Source of all values: a machine-learned model estimating the named method's output, not calculations or measurements. Some random noise has been added.

Our estimated r2SCAN meta-GGA estimate of the interfacial work of separation for the Au(111)/TiO2-terminated cubic perovskite-type SrTiO3(001) stack with hydrogen at 7.7 atoms per nm² between the layers (remark: not checked against measurements) is 0.5 J/m².
For the molybdenum interstitial bound to a vacancy with two Ge on neighbouring lattice sites in Si, the interstitial detachment energy (cost of moving the added interstitial far from the cluster, all species neutral) at the estimated HSE06 hybrid DFT level of theory is 2.9 eV.
Next is the interface between TiAl(101) and rock salt-type CaO(001) containing hydrogen at 2/3 monolayer coverage (remark: not checked against measurements), where estimated r2SCAN meta-GGA puts the work of separation (relaxed separated slabs minus the joined interface, per unit area, with the impurity on its preferred side) at about 0.4 J/m².
We consider the Fe(110)/Hf-terminated orthorhombic perovskite-type SrHfO3(010) interface with boron at 6.0 atoms per nm² (remark: not checked against measurements), for which the estimated r2SCAN meta-GGA impurity-modified work of separation is 1.4 J/m².
Result for the Nb(110)/rock salt-type HfN(110) interface after the addition of carbon at 3/4 monolayer coverage (remark: not checked against measurements), estimated r2SCAN meta-GGA level, relaxed adhesion energy (work per area to split the interface, minimized over which surface keeps the impurity): 2.99 J/m².
